These calculated values have been blurred a little, so none is exact

The F_O–Zr_Al center in alpha-Al2O3 was studied in approximate HSE06 hybrid DFT (remark: some electrons of F_O–Zr_Al(-3) may be the host's own), where its pair binding energy (Fermi level at the conduction band minimum, positive = bound) equals 2.46 eV.
Within approximate HSE06 hybrid DFT, the N_O–Ta_Hf center in Hf1 O4 Zr1 (Pc) (ordered arrangement of the alloy atoms) is found to have a (4+/3+) thermodynamic transition level above the valence band edge of 1.49 eV.
Within approximate HSE06 hybrid DFT, the C_O–Nb_Hf center in m-HfO2 is found to have a (-/2-) thermodynamic transition level below the conduction band edge of 0.89 eV.